Estimated by a model fitted to DFT

hexagonal Hf5Ge3(10-11)/rhombohedral RbTmS2(10-14) | estimated r2SCAN+rVV10 (remark: this method failed a lab check: work of separation) | work of separation per unit area 1.6 J/m^2
monoclinic ScTaO4(110)/cubic GaSb(110) | estimated r2SCAN+rVV10 | work of separation per unit area 0.5 J/m^2